Estimates, from a fitted model

Columns: ML-estimated thermal conductivity λ [W/(m K)]; ML-estimated mean atomic volume [Å³]; ML-estimated fusion temperature [kelvins]; ML-estimated Vickers hardness [HV]; ML-estimated enthalpy of formation from the elements [eV per atom]
PtFe1.977Cr0.023O4: 6.9 10.94 1600 833 -1.38
NaBeBi: 7.0 24.1 960 251 -0.17
BiAgOCl2: 0.47 20.8 800 87 -0.98
CoCe2As2 (space group #194): 1.7 22.6 1700 475 -1.23
Cu3NbS3.92Se0.08 (space group #215): 3.8 20.3 1400 338 -0.71
Ta2PtS6: 15 19.25 1600 297 -0.92
SnCs2N2: 1.7 25.9 900 250 -0.18
PdTiAs: 3.4 15.43 1600 475 -0.78
Cu3NbS3.77Se0.23: 3.4 20.4 1400 347 -0.71
Ba2O: 5.4 41.3 1200 125 -1.90
HgGeS: 1.2 23.9 660 87 -0.21
Ga3YbF12: 3.2 12.68 1200 495 -3.31
CuCo0.14Sn1.86S4: 1.3 20.9 1000 264 -0.50
Ir5Y3O12: 7.8 12.01 2000 1243 -1.99
Gd2GeO5: 2.8 14.13 2100 655 -3.21
Sb9Pb5O18: 1.5 18.07 990 205 -1.39
TbSbSe2O (space group #129): 1.6 22.2 1300 233 -1.73
PbMgBaS4: 0.74 26.4 1200 169 -1.29
Ta3Mn3In12Te6Se14: 0.64 26.9 1100 168 -0.59
Ba2Ca(VO4)2: 1.9 14.95 1900 459 -3.08
Nd3Nb0.1Ta0.9O7: 1.1 14.34 2400 795 -3.62
Na3B2Br6Cl3: 0.59 28.3 400 71 -1.31
SnZrN: 24 17.37 1700 631 -1.17
Cd0.19Zn0.81Te: 3.4 29.1 1400 118 -0.57
Co2Zn2Te4Se: 2.0 23.1 1100 277 -0.37
Cd3K4EuP4: 1.7 27.0 1200 250 -0.64
NbK7P4: 1.2 31.7 1100 159 -0.61
Sn2Zn2As3F27: 1.5 13.76 520 186 -2.34
Ga0.96In0.04As: 18 22.8 1400 657 -0.40
Er2C2O7: 2.4 11.40 1500 543 -2.77
Bi4Co3Hf3: 3.1 20.3 1500 502 -0.36
Ho3As4: 4.6 22.3 1900 518 -1.31